Machine-learning estimates, not calculations

orthorhombic TlI(111) with a cubic TiC(100) overlayer / surrogate r2SCAN+rVV10 (remark: this method failed a lab check: work of separation) / work of separation W_sep 0.5 J m-2